Read every value below as a machine-learned estimate of what the stated method would give, not as a calculation or measurement. Some random noise has been added.

The entry for a single Ga2SnV defect in Ge (Fd-3m) records the ML-predicted HSE06 overall cluster binding energy (all species neutral, positive when more stable than the fully separated parts) as 2.24 eV.
Within ML-predicted r2SCAN+rVV10, the relaxed work of separation (cost per unit area of detaching the film, with the impurity on the more favourable face) for Ca(111)/ScB2(10-11) (aluminium diboride structure) with 8.8e14 atoms/cm² of F between film and substrate (remark: this method has passed no lab check, and failed one on pairs that react) comes to about 1.65 J/m².
For the dopant segregation energy (positive if the dopant prefers the semiconductor interior to every interface site) of one Ru atom in an interstitial position at the RhO2 (relaxed from COD 1538934)/Si(110) interface (remark: an idealized interface), ML-predicted r2SCAN yields -2.43 eV.
Using ML-predicted HSE06, we find that the defect-defect binding energy for quartz-type GeO2 with a single Ru atom replacing Ge sitting right next to the Ta-on-Ge substitution (remark: all defects neutral) is 3.36 eV.
Based on ML-predicted r2SCAN+rVV10, the relaxed separation work for the Au(111)-on-rhombohedral trifluoride-type AlF3(01-12) interface carrying Cl at 13.2 atoms per nm² (remark: this method failed a lab check: a work of adhesion's change between two substrates) is estimated at 0.3 J/m².
ML-predicted HSE06 | substitutional Ta on the Si site and one Mg atom in place of a host Si atom side by side in silicon | pairing energy (isolated neutral defects minus neutral pair, positive if bound) | about 2.7 eV
This section concerns Mo(110) on thortveitite-type Y2Si2O7(110) with N at a dose of 1.0e15 cm^-2 trapped beneath the film (remark: not checked against measurements), whose work of separation in ML-predicted r2SCAN is 1.36 J/m2.
The short answer is that the ML-predicted r2SCAN segregation energy (negative when the best interface site is more stable than a site inside the semiconductor) for substitutional Be on the Si site at the boundary between Si(110) and a film of Zr5Te4 (relaxed from COD 8101423) (remark: an idealized interface) is about -2.4 eV.
The table lists the ML-predicted r2SCAN+rVV10 relaxed separation work for the Ru(0001)/LiAlO2(100) (γ-LiAlO2 structure) junction incorporating Cl at a coverage of 1/2 ML (remark: this method failed a lab check: a work of adhesion's change between two substrates) as about 0.6 J/m².
Density functional theory with ML-predicted r2SCAN puts the interfacial work of separation (both surfaces relaxed, impurity retained by the one that binds it more strongly) for the Nb(110)/Ti-ended Ti2AlN(0001) (211 MAX structure) interface after the addition of C at a coverage of 0.30 ML (remark: not checked against measurements) at 5.2 J/m².
The short answer is that the ML-predicted r2SCAN interfacial segregation energy for an interstitial Cu atom at the interface of C49-TiSi2 (C49) on Ge(110) (remark: an idealized interface) is about -1.6 eV.
